ML estimates.

formula & space group & functional & Fermi-surface rms average of v$_F$ [×10⁵ m/s] \\
\hline
trigonal CaSr$_2$ & P$\bar{3}$m1 & ML-DFT (r2SCAN) & 3.78 \\
Er6Ge3TeSe2 & C2/m & ML-r²SCAN+rVV10 & 5.85 \\
monoclinic Co$_2$Ca$_2$CP$_2$ & C2/m & ML-DFT (r2SCAN) & 3.22 \\
cubic Ga$_2$Nb$_3$Ti$_5$Ge$_2$N$_4$ & P4$_1$32 & ML-DFT (r2SCAN) & 2.48 \\
orthorhombic Cr$_4$WSn$_3$ & Cccm & ML-DFT (r2SCAN) & 3.31 \\
orthorhombic Sn$_2$PtPd & Cmcm & ML-DFT (r2SCAN) & 8.4 \\
triclinic Ga$_2$Bi$_5$Ag$_4$ & P$\bar{1}$ & ML-DFT (r2SCAN) & 7.25 \\
Mg6NiAg5 & Immm & ML-DFT (r2SCAN) & 10.4 \\
tetragonal La$_4$ScBiSb$_6$ & P4/m & ML-r²SCAN+rVV10 & 5.97 \\
tetragonal Ga$_3$Ni$_4$Sr$_2$Si & P$\bar{4}$m2 & ML-DFT (r2SCAN) & 4.64 \\
monoclinic Al$_4$Ca$_5$ & P2$_1$/c & ML-DFT (r2SCAN) & 2.66 \\
monoclinic TiZr$_2$Sc$_3$O$_6$ & C2/m & ML-DFT (r2SCAN) & 3.52 \\
orthorhombic Cu$_5$Ni$_6$Ti & Cmmm & ML-DFT (r2SCAN) & 3.63 \\
BaSr5V3Cr3F11 & P-3m1 & ML-DFT (r2SCAN) & 2.55 \\
Ga5CuAg4 & P4/mmm & ML-DFT (r2SCAN) & 11.9 \\
TiPd3 & Pmmn & ML-DFT (r2SCAN) & 3.52 \\
monoclinic Mn$_4$V$_4$SnGe$_3$Au$_4$ & P2$_1$/m & ML-DFT (r2SCAN) & 3.35 \\
tetragonal LaGeS & I4/mmm & ML-DFT (r2SCAN) & 7.13 \\
cubic Ce$_4$C$_3$N & Pm$\bar{3}$m & ML-DFT (r2SCAN) & 1.51 \\
hexagonal Ta$_2$HfGaSi$_2$ & P6$_3$/mmc & ML-DFT (r2SCAN) & 4.44 \\
orthorhombic CuPd$_2$Zr & Pmmn & ML-DFT (r2SCAN) & 5.53 \\
monoclinic Ga$_2$V$_2$Nb & C2/m & ML-DFT (r2SCAN) & 3.46 \\
K2Mg2Zn15 & Amm2 & ML-DFT (r2SCAN) & 7.32 \\
tetragonal Sn$_2$MgSc & P4/mmm & ML-DFT (r2SCAN) & 8.2 \\